formula, space group, functional, estimated band gap [eV]
CsRb2VTe4, Pnma, ML-HSE, 1.51
NbCrIn₂F₉, "Pnna, no. 52", ML-HSE, 2.52
Gd₁₂TaSb₃O₂₈, "C2/m, no. 12", ML-HSE, 4.80
PtAs₇Te₁₆, "I-4, no. 82", ML-HSE, 0.00